{"compound": "TiRu/InGaP2 (110)", "method": "ML-r2SCAN with HSE06 band edges", "remark": "this method failed a lab check", "electron barrier [eV]": 0.74}
{"compound": "Ta2AlC on diamond(110)", "method": "ML-r2SCAN with HSE06 band edges", "remark": "this method failed a lab check", "electron barrier [eV]": 4.43}
{"compound": "Ni4B3/GaN (0001)", "method": "ML-r2SCAN with HSE06 band edges", "remark": "this method failed a lab check", "electron barrier [eV]": 1.34}
{"compound": "VN/AlN (10-10)", "method": "ML-r2SCAN with HSE06 band edges", "remark": "this method failed a lab check", "electron barrier [eV]": 3.02}
{"compound": "TiCr2/AlGaAs2 (001)", "method": "ML-r2SCAN with HSE06 band edges", "remark": "this method failed a lab check", "electron barrier [eV]": 0.86}
{"compound": "ZrRuSi on AlGaAs2(001)", "method": "ML-r2SCAN with HSE06 band edges", "remark": "this method failed a lab check", "electron barrier [eV]": 0.84}
{"compound": "ScAu/ZnO (10-10)", "method": "ML-r2SCAN with HSE06 band edges", "remark": "this method failed a lab check", "electron barrier [eV]": -0.30}
{"compound": "Ti2Cu3/InGaP2 (001)", "method": "ML-r2SCAN with HSE06 band edges", "remark": "this method failed a lab check", "electron barrier [eV]": 0.72}